Properties predicted by machine learning for possibly hypothetical materials.

ML-r2SCAN run on CdLaAsSe (space group Pmmn) finished: electronic permittivity by r2SCAN = 10.4
ML-r²SCAN+U run on BiCdSrBaO6 (space group P-1) finished: estimated band gap = 0.00 eV
ML-r2SCAN run on Zn23TbGe7 (space group P222) (remark: 4f levels left out) finished: estimated band gap = 0.00 eV
ML-r²SCAN+rVV10 run on cubic MgAu(110) grown on monoclinic arsenic triselenide (010) (remark: this method failed a lab check) finished: work of separation = 0.74 J/m²
ML-RPBE run on Nb2MgSr (space group Pmma), (001) surface finished: adsorption energy of CO by RPBE = -0.83 eV
ML-HSE06 run on Nd4C3O4 (space group P2/m) finished: electronic permittivity = 5.28
ML-r2SCAN run on Zr2Ge (space group Pnma), (100) surface finished: surface energy = 1.87 J/m2
ML-r2SCAN run on In2Cu2Ca (space group C2/m), (11-3) surface finished: surface energy = 0.82 J/m2